film of GaS (0001) on RbO (011), fit 2 by ML-r²SCAN+rVV10 with HSE06 band edges => valence-band edge of GaS above that of RbO -1.2 eV
Li3TiN2 (space group I-42d) by ML-r²SCAN => resistivity ρ at 300 K 40 micro-ohm cm
Fr2Ga2Sb2O7 (space group P-3m1), (01-11) surface by ML-r²SCAN => ionisation energy 4.7 eV
a-Sn69Te31 by ML-r²SCAN (remark: a learned potential made the glass) => static dielectric constant 36
GdScO3 (100) on a cubic ZnS (110) substrate by ML-r²SCAN+rVV10 (remark: this method failed a lab check) => interface separation energy 1.3 J m⁻²
a-Al0.59Si0.29Y0.12OxNy (N/(N+O) = 0.27) by ML-r²SCAN (remark: a learned potential made the glass) => ΔEf -2.6 eV/atom
Cs3Fe3(BO3)4 (space group P-43m) by ML-r²SCAN+U => electron effective mass m* 29 mₑ
BeGa2Se4 (space group I-4), (110) surface plane, from the bulk band edges by ML-HSE06 => ionisation energy 6.7 eV
Ca5Mg4Au (space group P4/mmm) by ML-r²SCAN => ħω_p 5.1 eV
Mn2HgCd (space group P4/mmm), (101) surface by ML-r²SCAN => surface energy 1.0 J m⁻²
Cu5Ag5Pd6Rh6 (space group P-4m2) by ML-r²SCAN => ħω_p 4.1 eV
monolayer BiOBr/As (0001) interface by ML-r²SCAN+rVV10 => work of adhesion W_adh for rigid separation 0.2 J m⁻²
amorphous Al0.8Er0.2O1.5 in contact with 4H-SiC by ML-r²SCAN with hybrid band edges (remark: a learned potential made the glass; this method failed a lab check; 4f levels left out) => CBO (Al0.8Er0.2O1.5 relative to 4H-SiC) 0.9 eV
amorphous Ge33As11Se56 by ML-r²SCAN+rVV10 (remark: a learned potential made the glass) => E 21 GPa
Fm-3m ZrC(100) on Cmcm Ta3N5(001) by ML-r²SCAN+rVV10 (remark: this method failed a lab check) => interface separation energy 2.0 J m⁻²
2L-AgSi3NH4I by ML-r²SCAN+rVV10 (remark: this method failed a lab check) => separation work 0.23 J m⁻²
Y2TiO5 (space group Pnma), N dopant on an O site by ML-HSE06 (remark: further charges may be stable) => (+1/0) thermodynamic transition level above the valence band edge 1.9 eV
a-TiO2-Ta2O5-Sc2O3-B2O3 (20.1 mol% Ta2O5, 12.9 mol% Sc2O3 and 10.8 mol% B2O3, balance TiO2) by ML-r²SCAN+rVV10 (remark: a learned potential made the glass) => E 103 GPa
VSi19CN29H10 (space group P1), N-on-H antisite defect by ML-HSE06 (remark: further charges may be stable) => (+1/0) thermodynamic transition level above the valence band edge 0.8 eV
SrRh4Sn2 (space group P4_2/mnm), (110) surface plane by ML-r²SCAN => workfunction 3.4 eV
Cd contact on AlN (0001) by ML-r²SCAN with HSE06 band edges (remark: this method failed a lab check) => n-type SBH 2.0 eV
Ba5Pt2O9 (space group P321), Sn dopant on a Ba site by ML-r²SCAN with HSE06 band edges (remark: further charges may be stable) => (0/−1) thermodynamic transition level above the valence band edge 2.6 eV
a-Al0.7Hf0.3OxNy (N/(N+O) = 0.18) by ML-r²SCAN (remark: a learned potential made the glass) => static dielectric constant 13
HfVAs (space group Pnma), (101) surface plane by ML-r²SCAN => surface energy 2.0 J m⁻²